# Estimates from a network trained on simulations (not simulated directly)

Calculations on the Ag (111)–1L-PbI$_2$ interface with ML-r²SCAN+rVV10 with HSE06 band edges (remark: this method failed a lab check) yield a Schottky barrier height for electrons of -0.25 eV. With ML-HSE06+SOC, we obtain for Ga$_{0.625}$In$_{0.375}$Sb/Cd$_{0.875}$Mg$_{0.125}$S$_{0.1875}$Te$_{0.8125}$ on Hg$_{0.5}$Zn$_{0.5}$Te(110) (remark: this method failed a lab check) a barrier height for holes going from the first layer to the second layer of 0.93 eV. With ML-hybrid DFT (HSE06), we obtain for Rb$_2$PuBr$_6$(311) [No. 225] (from the bulk band edges) an ionization potential of 7.28 eV. With ML-hybrid DFT (HSE06), we obtain for LiCd$_2$AlS$_4$(101) [No. 121] (from the bulk band edges) an ionization potential of 6.94 eV. Calculations on Li$_3$Cu$_7$NO$_{10}$ [No. 4] with ML-r²SCAN+U yield a static ε$_r$ of 10.8. Calculations on CaB$_2$TeO$_6$ [No. 14] with ML-DFT (r2SCAN) yield a m$_e$* of 2.00 m_e. With an ML model of a dielectric-dependent hybrid+SOC, we obtain for PbZr0.25Sn0.75O3/BiAl0.25Y0.75O3 on YAl0.5Lu0.5O3(001) (remark: this method failed a lab check) a barrier height for electrons going from the first layer to the second layer of 0.72 eV. With ML-DFT (r2SCAN), we obtain for the (Ba_Ga + Ga_Ba) defect complex in Ba$_5$Cu$_2$Ga [No. 194] (charge: 0) an energy required to interchange two atoms on nearby lattice sites of 1.70 eV. With ML-DFT (r2SCAN), we obtain for Sr$_3$Ga$_8$Sn$_4$ [No. 186] a shear elastic modulus of 27.2 GPa. Calculations on ScF$_3$ [No. 227] with ML-DFT (r2SCAN) yield a static ε$_r$ of 6.7. With ML-DFT-PBEsol, we obtain for La$_3$In$_3$AlGe$_2$(11-20) [No. 189] a WF of 3.47 eV. With ML-DD-RSH-CAM, we obtain for lithium substituting for calcium in Ca$_3$(BO$_3$)P [No. 194] (remark: further charges may be stable) an E(-1/0) - E$_{VBM}$ of 0.77 eV. Calculations on P2/c InNbO4(110) on F-43m CdTe(110) with ML-r²SCAN+rVV10 with HSE06 band edges yield a barrier height for holes going from the film to the substrate of -2.63 eV. Calculations on Pd13Bi3 [Amm2] with ML-r²SCAN, quasi-harmonic to first order yield a r²SCAN orientation-averaged coefficient of linear thermal expansion at 300 K of 14.6 ppm/K. With ML-DFT (r2SCAN), we obtain for crystalline Zr3ScN4 on amorphous Al2O3 with 7 O/nm² between them (remark: a learned potential made the glass; this method failed a lab check) an effective gate work function φ$_m$,eff of 4.94 eV. With ML-hybrid DFT (HSE06), we obtain for BiZnO$_2$F [No. 62] a predicted VBM–CBM gap of 4.05 eV.